Estimated by a model fitted to DFT

Within surrogate hybrid DFT (HSE06), a pair made of a scandium atom occupying a hafnium lattice site and a cadmium atom occupying a hafnium lattice site (Sc_Hf–Cd_Hf) in ordered Hf₀.₅Zr₀.₅O₂ in Pc (an ordered alloy) (remark: shallow levels aren't counted) is found to have an acceptor ionization energy (1-/0) of 0.95 eV.